Surrogate-model predictions

At the ML-r2SCAN+rVV10 level, Sn (100)/LiGaO₂ (100) (remark: this method failed a lab check: a work of adhesion's change between two substrates) shows an ideal work of separation (W_sep) of 1.19 J m-2. At the ML-r2SCAN+rVV10 level, the cubic CoSi₂ (111)/cubic KBr (100) interface (remark: this method failed a lab check: work of separation) shows a separation work of 0.42 J m-2. According to ML-r2SCAN+rVV10, the rhombohedral B₆O (011̄2)/monoclinic TiS₃ (001) interface has a separation work of 2.17 J m-2. At the ML-r2SCAN+rVV10 level, the hexagonal LaGa₂ (0001)/rhombohedral Ga₂O₃ (101̄1) interface (remark: this method failed a lab check: work of separation) shows a separation work of 2.98 J m-2.